Rough figures, taken from calculations and perturbed at random.

Next is InAs (001) contacted by Sr (remark: this method failed a lab check: a barrier's change between two contacts on one III–V crystal; this method failed a lab check: a barrier's change between two nitrides or other such compounds on Si or Ge), where approximate r²SCAN with HSE06 band edges puts the hole barrier at about 1.3 eV.
For Mg in place of Ge or Si at the interface of Ge on Si(110) (1.59×10¹⁴ per cm²), we find the approximate HSE06 partition energy (inside Ge less inside Si) to be -1.14 eV.
The approximate HSE06 number for the transition level below conduction band (+2/0) of As on Si's site next to interstitial H in 4H-SiC (P63mc) is about 1.89 eV.
Here the conduction offset (film less substrate) for Sr2NI (10-14) grown on In6S7 (001) is given by approximate r²SCAN+rVV10 with HSE06 band edges as 0.62 eV.
The approximate r2SCAN functional places the migration barrier (along [0 1 0]) for O migration by the interstitial mechanism in NiSi (Pnma, orthorhombic) at 0.72 eV.
Method: approximate LDA (Quantum ESPRESSO, on a learned potential's structure); property: segregation energy per defect; structure: a Σ3(111) grain boundary in Cu, second form, with C in hole 1, in a 6-fold cell; value: about -0.1 eV.
Question: For In in place of Al or Ga at the interface of Al0.25Ga0.75As on GaAs(001) (1.56×10¹⁴ per cm²), what is the shift of the band offsets (Al0.25Ga0.75As less GaAs) in approximate r2SCAN? Answer: -0.01 eV.
The short answer is that the approximate r²SCAN with hybrid band edges electron barrier for the Ge0.8Mg0.2O1.8/GaN heterojunction (remark: a learned potential made the glass; this method failed a lab check: barrier for electrons) is 1.0 eV.
If you need the unrelaxed work of separation for BaCa on a SiO2 substrate (remark: a learned potential made the glass), approximate r2SCAN gives about 3.5 J/m².
Estimated transition level below conduction band (+2/+1) for a nearest-neighbor Sb(Si)–P(Ge) pair in zinc-blende Si0.5Ge0.5 (No. 216, ordered alloy structure) (remark: P_Ge–Sb_Si(+2) can rearrange into a lower defect) (approximate HSE06): about 0.77 eV.
For the transition level above valence band (0/-1) of a nearest-neighbor Mg(Al)–Ga(Al) pair in 2H-aluminum nitride, approximate HSE06 yields about 0.6 eV.
Approximate r2SCAN puts the lowest energy found relative to the nearest pair (charge +3, 4.74 Å apart) for F on O's site next to a vacancy of O in rhombohedral LaAlO3 (R-3c) at about -0.08 eV.
Estimated segregation energy (from the interior of Al0.25Ga0.75N) for a substitutional B impurity (Al or Ga site) at the Al0.25Ga0.75N/GaN(0001) interface (2.85 x 10^14 cm^-2) (approximate HSE06): 0.09 eV.
